Predictions of a model fitted to DFT for real and hypothetical materials:

We ran an ML model of a dielectric-dependent hybrid + spin-orbit coupling on PbHf₀.₇₅Sn₀.₂₅O₃/LaScO₃ grown on Sr₀.₅Ca₀.₅HfO₃(001) (remark: this method failed a lab check) and found that its hole barrier from the first layer into the second is 0.68 eV.
We ran an ML model of a dielectric-dependent hybrid + spin-orbit coupling on BiAlO₃/AgSbO₃ grown on YLuO₃(001) (remark: this method failed a lab check) and found that its hole barrier from the first layer into the second is -0.11 eV.
We ran an ML model of a dielectric-dependent hybrid + spin-orbit coupling on NaTaO₃/CaSnO₃ grown on KTaO₃(001) (remark: this method failed a lab check) and found that its hole barrier from the first layer into the second is 0.61 eV.
We ran an ML model of a dielectric-dependent hybrid + spin-orbit coupling on Ba0.5Ca0.5HfO3/LaScO3 on SrTiO3(001) (remark: this method failed a lab check) and found that its hole barrier from the first layer into the second is -0.53 eV.
We ran an ML model of a dielectric-dependent hybrid + spin-orbit coupling on AgTaO₃/Ba₀.₅Ca₀.₅ZrO₃ grown on Sr₀.₅Ca₀.₅SnO₃(001) (remark: this method failed a lab check) and found that its hole barrier from the first layer into the second is 1.01 eV.
We ran an ML model of a dielectric-dependent hybrid + spin-orbit coupling on Ba₀.₅Ca₀.₅SnO₃/CaSnO₃ grown on LaScO₃(001) (remark: this method failed a lab check) and found that its hole barrier from the first layer into the second is 0.03 eV.
We ran an ML model of a dielectric-dependent hybrid + spin-orbit coupling on CaSnO₃/LaGaO₃ grown on YScO₃(001) (remark: this method failed a lab check) and found that its hole barrier from the first layer into the second is -0.73 eV.
When PbTiO₃/SrZrO₃ grown on LaAlO₃(001) is calculated with an ML model of a dielectric-dependent hybrid + spin-orbit coupling (remark: this method failed a lab check), the hole barrier from the first layer into the second is 1.61 eV.